Approximate values: calculated results with some random noise added.

The electron barrier that approximate r2SCAN with HSE06 band edges assigns to ZrGa2 on an InAs(110) substrate (remark: this method failed its lab check) is -0.34 eV.
For the transition level above valence band (0/-1) for Na on Cd's site next to P on Te's site in zinc-blende CdTe (F-43m) (remark: the host may rearrange around Na_Cd–P_Te(0); a lower state of Na_Cd–P_Te(0) may be missing), the approximate DFT (r2SCAN) value is -0.41 eV.
Modelling the oxygen self-interstitial next to a substitutional magnesium impurity at the zinc site in indium gallium zinc oxide (P2/m, atomically ordered alloy) with approximate hybrid DFT (HSE06), one finds that the binding energy (positive if they attract) (between neutral defects) is about 0.54 eV.
Next is a vacancy of Hf next to a vacancy of O in monoclinic HfO2 (P21/c) (remark: the host may rearrange around v_Hf–v_O(+2); a lower state of v_Hf–v_O(+2) may be missing; the host may rearrange around v_Hf–v_O(+1)), where approximate DFT (r2SCAN) puts the transition level above valence band (+2/+1) at about -0.25 eV.
Next is B for Si in the film (site 2, with 2 Ti, 1 Ge and 2 Si as neighbours) at a contact of amorphous Ti0.33(Si,Ge)0.67 on Si0.5Ge0.5, sample 2, where approximate HSE06+SOC puts the segregation energy from the bulk at -0.69 eV.
